ML estimates for known or invented materials (not simulated directly):

At the ML-DFT (r2SCAN) level, a neutral nitrogen vacancy in Ta4CN4 (I4/m) (N-rich) shows an energy of formation of 2.7 eV.
At the ML-r2SCAN+rVV10 with HSE06 band edges level, monoclinic TaTe2(20-1) on a monoclinic In6S7(001) substrate (remark: this method failed a lab check) shows an E_c − E_F at the interface of 0.4 eV.